Machine-learning estimates, not calculations

ML-predicted r2SCAN+rVV10 gives Tm(0001) (P6₃/mmc) on top of NbSb₂(101̄) (C2/m) a work of separation (WoS) of 2.55 J/m^2.
ML-predicted r2SCAN+rVV10 gives Fm-3m TiN(100) on F-43m AgI(100) (remark: this method failed a lab check: work of separation) a work of separation (WoS) of 0.5 J/m^2.
ML-predicted r2SCAN+rVV10 gives TbHg(111) (Pm3̄m) on top of K₂Se(111) (Fm3̄m) (remark: this method failed a lab check: work of separation) a work of separation (WoS) of 0.88 J/m^2.
ML-predicted r2SCAN+rVV10 predicts that Ti₃AlN(100) (Pm3̄m) on top of ThTe(100) (Pm3̄m) has a work of separation (WoS) of 2.65 J/m^2.